# Approximate values from a learned model for real and hypothetical materials (not calculations)

Na2ZnSiO4 (Pca21) by ML-r2SCAN shifted to the HSE06 gap → ideal solar cell efficiency for a 0.5 μm thick absorber with direct absorption only 0 %
Al₄Se₇Sr (Pmn2₁, No. 31) by ML-r2SCAN+rVV10 shifted to the HSE06 gap → ideal solar cell efficiency for a 0.5 μm thick absorber with direct absorption only 0 %
Na2CdSnSeS3 (Cm) by ML-r2SCAN+rVV10 shifted to the HSE06 gap → ideal solar cell efficiency for a 0.5 μm thick absorber with direct absorption only 8 %
As₇Cl₆FTe₇ (R3, No. 146) by ML-r2SCAN+rVV10 shifted to the HSE06 gap → ideal solar cell efficiency for a 0.5 μm thick absorber with direct absorption only 20 %
B₂K₂O₆Ti (P4₂/mcm, No. 132) by ML-r2SCAN shifted to the HSE06 gap → ideal solar cell efficiency for a 0.5 μm thick absorber with direct absorption only 0 %
Br₂EuH₂O₂V (Cm, No. 8) by ML-r2SCAN shifted to the HSE06 gap → ideal solar cell efficiency for a 0.5 μm thick absorber with direct absorption only 22 %
Ca3Al3Ga4As6P3 (C2) by ML-r2SCAN shifted to the HSE06 gap → ideal solar cell efficiency for a 0.5 μm thick absorber with direct absorption only 14 %
CsRb7Li4Lu4As8 (Ibam) by ML-r2SCAN+rVV10 shifted to the HSE06 gap → ideal solar cell efficiency for a 0.5 μm thick absorber with direct absorption only 16 %
ErMoO4Br (P21/c) by ML-r2SCAN shifted to the HSE06 gap → ideal solar cell efficiency for a 0.5 μm thick absorber with direct absorption only 1 %
PdCuO3 (P21/m) by ML-r2SCAN+rVV10 shifted to the HSE06 gap → ideal solar cell efficiency for a 0.5 μm thick absorber with direct absorption only 14 %
Be₂CdCr₃K₃Se₉ (C2/c, No. 15) by ML-r2SCAN shifted to the HSE06 gap → ideal solar cell efficiency for a 0.5 μm thick absorber with direct absorption only 22 %
TlYVCl6 (P-31c) by ML-r2SCAN+U+rVV10 shifted to the HSE06 gap → ideal solar cell efficiency for a 0.5 μm thick absorber with direct absorption only 0 %